These calculated values have been blurred a little, so none is exact.

Based on approximate r²SCAN, the segregation energy at the deepest site for Cr dissolved in Ni at 650 K is estimated at about -0.4 eV.
The approximate r²SCAN prediction for the segregation energy at the deepest site of B dissolved in Al at 600 K is about -1.04 eV.
For the segregation energy at the deepest site of Rh dissolved in Al at 900 K, approximate r²SCAN yields -0.65 eV.
Approximate r²SCAN predicts the segregation energy at the deepest site for Sr dissolved in Au at 600 K to be -1.3 eV.
Evaluating the segregation energy at the deepest site for Cd in Au at 850 K with approximate r²SCAN gives about -0.16 eV.
The approximate r²SCAN segregation energy at the deepest site for Sc in Ni at 850 K is about -1.1 eV.
For a system consisting of Tc in Co at 400 K, the approximate r²SCAN segregation energy at the deepest site is -1.0 eV.
Within approximate r²SCAN, the segregation energy at the deepest site for Ge dissolved in Ru at 800 K comes to about -0.88 eV.
Entry for Sc in Mo at 500 K: approximate r²SCAN segregation energy at the deepest site = about -1.04 eV.
Our approximate r²SCAN estimate of the segregation energy at the deepest site for Si in Pt at 450 K is about -1.38 eV.
The table lists the approximate r²SCAN segregation energy at the deepest site for Bi dissolved in Ti at 450 K as -0.3 eV.
Density functional theory with approximate r²SCAN puts the segregation energy at the deepest site for Zr in Ta at 700 K at -1.17 eV.
